These calculated values have been blurred a little, so none is exact

We ran approximate r2SCAN on interstitial W diffusion in rutile GeO2 in P42/mnm (+3 charge state, unpaired electrons: 1) and found that its migration barrier (along [0 0 1]) is 2.17 eV.
We ran approximate HSE06 on Sc on Hf's site next to Si on Hf's site in monoclinic HfO2 in P21/c and found that its binding energy (positive if they attract) (Sc_Hf(-1) + Si_Hf(0) → Sc_Hf–Si_Hf(-1)) is 0.31 eV.
We ran approximate HSE06 on the Mn_Ga-H_i complex in gallium nitride GaN and found that its binding energy (positive if they attract) (Fermi level at the conduction band's bottom) is 0.3 eV.
When the Sc_Zr-Sc_Zr complex in baddeleyite (ZrO2) is calculated with approximate HSE06, the binding energy (positive if they attract) (between neutral defects) is 0.87 eV.
We ran approximate HSE06 on the Si_Al-N_i complex in aluminum nitride AlN and found that its transition level above valence band (+2/+1) is 0.91 eV.
When the Al_Hf-F_O complex in hafnium zirconium oxide HfZrO4 in Pc (compositionally ordered alloy) is calculated with approximate HSE06, the binding energy (positive if they attract) (Al_Hf(-1) + F_O(-1) → Al_Hf–F_O(-2)) is 0.31 eV.
We ran approximate HSE06 on a N_Si center in Si and found that its transition level above valence band (0/-1) is 0.63 eV.
When the Si_Ga-Zn_Ga complex in gallium arsenide GaAs is calculated with approximate HSE06, the binding energy (positive if they attract) (Si_Ga(+1) + Zn_Ga(-1) → Si_Ga–Zn_Ga(0)) is 0.42 eV.
We ran approximate HSE06 on the Li_Zn-Mg_Zn complex in indium gallium zinc oxide InGaZnO4 in P2/m (compositionally ordered alloy) and found that its binding energy (positive if they attract) (between neutral defects) is 0.35 eV.
We ran approximate HSE06 on a H_i center in zinc blende SiGe (compositionally ordered alloy) and found that its transition level above valence band (+1/-1) is 0.7 eV.
When Al migration by the vacancy mechanism in CdTe in F-43m (zinc-blende, on Cd's site, paired with a vacancy of Cd, charge -1) is calculated with approximate HSE06, the migration barrier (in all three dimensions) is 1.99 eV.
When the Cl_O-Hf_Al complex in alpha-Al2O3 is calculated with approximate HSE06 (remark: the host may rearrange around Cl_O–Hf_Al(-3); some electrons of Cl_O–Hf_Al(-3) may be the host's own; a lower state of Cl_O–Hf_Al(-3) may be missing; the host may rearrange around Cl_O(-1); some electrons of Hf_Al(-2) may be the host's own), the binding energy (positive if they attract) (Fermi level at the conduction band's bottom) is 1.82 eV.
We ran approximate HSE06 on a V_C center in diamond (C) and found that its transition level above valence band (0/-1) is 1.72 eV.
When interstitial S diffusion in rhombohedral LaAlO3 in R-3c (+2 charge state) is calculated with approximate r2SCAN, the migration barrier (along [1 2 -1]) is 1.67 eV.
When the N_S-V_S complex in tungstenite (WS2) in P63/mmc is calculated with approximate HSE06, the binding energy (positive if they attract) (Fermi level at mid-gap) is -0.11 eV.
When C on O's site next to Hf on Ga's site in beta-Ga2O3 in C2/m is calculated with approximate HSE06 (remark: C_O–Hf_Ga(+5) may not be converged; the host may rearrange around C_O–Hf_Ga(+5)), the binding energy (positive if they attract) (C_O(+4) + Hf_Ga(+1) → C_O–Hf_Ga(+5)) is -2.38 eV.
We ran approximate r2SCAN on Mg-vacancy-assisted migration of Mg-site Sc in magnesium oxide MgO (-1 charge state) and found that its migration barrier (in all three dimensions) is 2.96 eV.
We ran approximate HSE06 on the V_O-H_i complex in cuprite (Cu2O) and found that its binding energy (positive if they attract) (between neutral defects) is 0.4 eV.
When Pt-vacancy-assisted migration of Pt-site Ge in Pt is calculated with approximate r2SCAN, the migration barrier (in all three dimensions) is 0.93 eV.
We ran approximate HSE06 on Be on Al's site next to Be on Al's site in zinc-blende AlAs in F-43m and found that its binding energy (positive if they attract) (Fermi level at mid-gap) is -0.56 eV.
When the Be_Si-Be_Si complex in 4H-SiC is calculated with approximate HSE06 (remark: Be_Si–Be_Si can rearrange into a lower defect), the binding energy (positive if they attract) (Be_Si(-2) + Be_Si(-1) → Be_Si–Be_Si(-3)) is -0.47 eV.
When the V_Si-Li_i complex in alpha-quartz SiO2 in P3221 is calculated with approximate HSE06 (remark: v_Si(-3) may not be converged), the binding energy (positive if they attract) (v_Si(-3) + Li_i(+1) → v_Si–Li_i(-2)) is 4.99 eV.
We ran approximate r2SCAN on interstitial Cu diffusion in hexagonal La2O3 in P-3m1 (+2 charge state, unpaired electrons: 1) (remark: The lowest form's or the saddle's largest moves, in the smaller cell and then in HSE06, add up to over 0.8 Å, so HSE06's value is less sure) and found that its migration barrier (within the (0 0 1) plane) is 0.37 eV.
We ran approximate HSE06 on the C_B-C_N complex in hexagonal BN and found that its binding energy (positive if they attract) (C_B(+1) + C_N(-1) → C_B–C_N(0)) is 2.95 eV.